Estimates for ideal, clean interfaces

* IrO2(101)/TbTe(100) interface: estimated r²SCAN+rVV10 interface separation energy 2.54 J/m^2
* C2/m BaBiO3(111) on I-42d CuGaSe2(101): estimated r²SCAN+rVV10 interface separation energy 1.1 J/m^2
* Mg(0001)/LaPt2(110) interface: estimated r²SCAN+rVV10 interface separation energy 2.43 J/m^2
* CoSi2(111)/AgScO2(01-12) interface: estimated r²SCAN+rVV10 (remark: this method failed a lab check: work of separation) interface separation energy 1.51 J/m^2
* Rb2TeCl6(110)/InP(110) interface: estimated r²SCAN+rVV10 interface separation energy 0.34 J/m^2
* Pm-3n W(100) on F-43m GaAs(100): estimated r²SCAN+rVV10 (remark: this method failed a lab check: work of separation) interface separation energy 3.22 J/m^2
* Ti(0001)/Pd13Te3(111) interface: estimated r²SCAN+rVV10 interface separation energy 4.6 J/m^2
* Cmcm CaAg(111) on Pm-3m RuAl(100): estimated r²SCAN+rVV10 interface separation energy 3.22 J/m^2
* P4/mmm TiAl(001) on Pm-3m CsCl(110): estimated r²SCAN+rVV10 (remark: this method failed a lab check: work of separation) interface separation energy 0.47 J/m^2
* Pm-3m HoTl(110) on Im-3m Ta(110): estimated r²SCAN+rVV10 interface separation energy 3.11 J/m^2
* V3Si(100)/Ca4P2O(001) interface: estimated r²SCAN+rVV10 (remark: this method failed a lab check: work of separation) interface separation energy 2.25 J/m^2
* P4/mmm TiAl(001) on P63/mmc Ta2AlC(0001): estimated r²SCAN+rVV10 interface separation energy 5.17 J/m^2